All values below are estimates from a machine-learned model of what the named method would give, not calculations or measurements. Some random noise has been added.

Result for N on a host lattice site at the plane of contact between CoSi and Ge(001) (remark: an idealized interface), estimated r2SCAN level, energy of segregation (dopant at the optimal interface site minus dopant in the semiconductor): -2.34 eV.
The estimated r2SCAN functional places the segregation energy (energy change on moving the dopant from inside the semiconductor to its most stable interface site) for a single N atom replacing Ge where NbN (rock salt) meets Ge(001) (remark: an idealized interface) at -1.97 eV.
Result for Cu at an interstitial site at the buried interface of V3Sn-covered Si(110) (remark: an idealized interface), estimated r2SCAN level, dopant segregation energy (best interface site relative to the semiconductor interior, negative if the interface is preferred): -1.6 eV.
When the Sb-on-Ge substitution at the boundary between Ge(111) and a film of Ru (remark: an idealized interface) is treated with estimated r2SCAN, the best-site segregation energy is -1.1 eV.
In estimated r2SCAN, the segregation energy per dopant atom associated with Mg at a site normally held by Ge at the interface of Ge(110) with an overlayer of NiSi2 (remark: an idealized interface) is -1.1 eV.
In estimated r2SCAN, the segregation energy (negative when the best interface site is more stable than a site inside the semiconductor) associated with S at a site normally held by Si at an interface site in the YSi/SiGe(001) stack (remark: an idealized interface) is -4.23 eV.
For S on the Si sublattice located at the Si(001)/VGe2 boundary (remark: an idealized interface), estimated r2SCAN gives the dopant segregation energy as -2.36 eV.
Property: bulk-to-interface segregation energy; system: substitutional Bi at the SiGe(001) face beneath a layer of amorphous La0.9Ga0.1O1.5 (remark: an idealized interface; a learned potential made the glass); estimated r2SCAN value: about -0.5 eV.
In estimated r2SCAN, the segregation energy per dopant atom associated with the C_i defect at the buried interface of TiIr-covered Si(110) (remark: an idealized interface) is about -3.19 eV.
For the Mg_Si substitutional defect at the buried interface of Zr5Ge3-covered Si(110) (remark: an idealized interface), the bulk-to-interface segregation energy at the estimated r2SCAN level of theory is -3.1 eV.
Applied to Zn at an interstitial site in the interfacial region of Hf5Ge3/Si(001) (remark: an idealized interface), estimated r2SCAN gives the solute segregation energy (energy with the dopant at its preferred interface site less that with it in the semiconductor) as about -2.32 eV.
System: interstitial Co at the junction of Ni3Ge (Cu3Au type) and Si(001) (remark: an idealized interface); functional: estimated r2SCAN; best-site segregation energy (interface minus semiconductor interior): -2.1 eV.
The estimated r2SCAN functional places the segregation energy (energy change on moving the dopant from inside the semiconductor to its most stable interface site) for the Ni_i defect in the interfacial region of Mo3Ge/Ge(111) (remark: an idealized interface) at -1.4 eV.
